Compound & Theory & Unrelaxed separation energy per unit area [J/m²] \\
\hline
Ag (110) contact to 1L WSSe (S side down) & ML-r2SCAN+rVV10 & 0.7 \\
ZrTe2 contact to 1L BiOI & ML-r2SCAN+rVV10 & 0.2 \\
Ag (100) contact to 1L PdSe2 & ML-r2SCAN+rVV10 & 1.0 \\
NiSi2 (110) contact to 1L α-In2Se3 (octahedral In down) & ML-r2SCAN+rVV10 & 0.7 \\
Au (100) contact to 1L Bi2Se3 & ML-r2SCAN+rVV10 & 0.8 \\
NiSi2 (110) contact to 1L WS2 & ML-r2SCAN+rVV10 & 0.4 \\
Ta (110) contact to 1L antimonene & ML-r2SCAN+rVV10 & 1.8 \\
Pd (100) contact to 1L GaTe & ML-r2SCAN+rVV10 & 1.6 \\
Td-WTe2 contact to 1L WSi2N4 & ML-r2SCAN+rVV10 & 0.3 \\
Cd (10-10) contact to 1L PtTe2 & ML-r2SCAN+rVV10 & 0.5 \\
AuAl2 (111) contact to 1L GaSe & ML-r2SCAN+rVV10 & 0.3 \\
Ti3C2Cl2 contact to 1L HfSe2 & ML-r2SCAN+rVV10 & 0.2 \\
NbSe2 contact to 1L ZrNCl & ML-r2SCAN+rVV10 & 0.2 \\
Pt3Sn (111) contact to 1L HfS2 & ML-r2SCAN+rVV10 & 0.8 \\
Al (100) contact to 1L TiS3 & ML-r2SCAN+rVV10 & 2.4 \\
monolayer GeS on Rh(111) & ML-r2SCAN+rVV10 & 2.5 \\
Zn (0001) contact to 1L GaTe & ML-r2SCAN+rVV10 & 0.4 \\
Ir (100) contact to 1L GaS & ML-r2SCAN+rVV10 & 1.4 \\
Ca2N contact to 1L InSe & ML-r2SCAN+rVV10 & 2.4 \\
NbS2 contact to 1L SnSe & ML-r2SCAN+rVV10 & 0.5 \\
monolayer ZrNCl on VTe2 & ML-r2SCAN+rVV10 & 0.2 \\
WSi2 (110) contact to 1L PdS2 & ML-r2SCAN+rVV10 & 1.9 \\
monolayer GaTe on Pb(100) & ML-r2SCAN+rVV10 & 0.3 \\
monolayer HfS2 on Cu(100) & ML-r2SCAN+rVV10 & 1.1 \\